Estimated by a model fitted to DFT

Within ML-r2SCAN+rVV10, Ga(010) on Ta2B(101) (CuAl2 structure) (remark: this method has passed no lab check, and failed one on pairs that react) is found to have a work of separation of 3.77 J/m².

Cu (110) on InBi (001) was studied in ML-r2SCAN+rVV10, where its work of separation equals 1.54 J/m².

Within ML-r2SCAN+rVV10, a Pd (111) coating on Ta-terminated TaN (10$\bar{1}$2) (tungsten carbide structure) (remark: this method has passed no lab check, and failed one on pairs that react) is found to have a work of separation of 4.86 J/m².

Nd (0001) on YRh$_2$ (100) was studied in ML-r2SCAN+rVV10, where its work of separation equals 3.04 J/m².

a Hf (0001) coating on Ca-terminated CaTiO$_3$ (010) (orthorhombic perovskite type) was studied in ML-r2SCAN+rVV10 (remark: this method failed a lab check: a work of adhesion's change between two substrates), where its work of separation equals 1.56 J/m².

Mg$_2$SiO$_4$ (010) on ScNbO$_4$ (010) was studied in ML-r2SCAN+rVV10, where its work of separation equals 1.71 J/m².

Sb$_2$Te (0001) on TaB$_2$ (10$\bar{1}$1) was studied in ML-r2SCAN+rVV10, where its work of separation equals 0.87 J/m².

Within ML-r2SCAN+rVV10, Ti$_5$Al$_2$C$_3$ (0001) on Sc$_3$InN (111) is found to have a work of separation of 4.04 J/m².

Within ML-r2SCAN+rVV10, TaB (010) on CaCrO$_4$ (110) (remark: this method failed a lab check: work of separation) is found to have a work of separation of 2.98 J/m².

Within ML-r2SCAN+rVV10, TbZn (110) on RbDyO$_2$ (0001) (remark: this method failed a lab check: work of separation) is found to have a work of separation of 0.33 J/m².

Pnma La2TiO5(001) on P4mm BaTiO3(110) was studied in ML-r2SCAN+rVV10, where its work of separation equals 1.55 J/m².

FePt (101) on Li$_2$CeN$_2$ (0001) was studied in ML-r2SCAN+rVV10 (remark: this method failed a lab check: work of separation), where its work of separation equals 1.12 J/m².

Within ML-r2SCAN+rVV10, HfRu (111) on YGa$_2$ (10$\bar{1}$1) is found to have a work of separation of 3.6 J/m².

R-3m PtCoO2(0001) on P-421m AgYTe2(101) was studied in ML-r2SCAN+rVV10 (remark: this method failed a lab check: work of separation), where its work of separation equals 3.12 J/m².

Y(0001) on CaMoO4(001) (scheelite structure) was studied in ML-r2SCAN+rVV10 (remark: this method failed a lab check: a work of adhesion's change between two substrates), where its work of separation equals 2.61 J/m².

a Mo (110) coating on YOF (0001) (rhombohedral oxyfluoride type) was studied in ML-r2SCAN+rVV10 (remark: this method failed a lab check: a work of adhesion's change between two substrates), where its work of separation equals 0.6 J/m².

Within ML-r2SCAN+rVV10, HoTl (111) on Cr$_2$AlC (0001) is found to have a work of separation of 3.15 J/m².

LaZn (100) on CaS (100) was studied in ML-r2SCAN+rVV10 (remark: this method failed a lab check: work of separation), where its work of separation equals 0.88 J/m².

CoGa$_3$ (001) on BaS (100) was studied in ML-r2SCAN+rVV10 (remark: this method failed a lab check: work of separation), where its work of separation equals 1.18 J/m².

Within ML-r2SCAN+rVV10, Mo$_2$N (001) on SrNb$_4$O$_6$ (001) is found to have a work of separation of 2.73 J/m².

Within ML-r2SCAN+rVV10, t-ZrO$_2$ (001) on K$_3$AuO (100) is found to have a work of separation of 0.66 J/m².

Ir$_2$Si (001) on Pd$_3$B (001) was studied in ML-r2SCAN+rVV10, where its work of separation equals 3.94 J/m².

Within ML-r2SCAN+rVV10, ZrRu (110) on ThGe (100) is found to have a work of separation of 2.9 J/m².

Ti (0001) on Ta$_3$N$_5$ (001) was studied in ML-r2SCAN+rVV10 (remark: this method failed a lab check: work of separation), where its work of separation equals 5.12 J/m².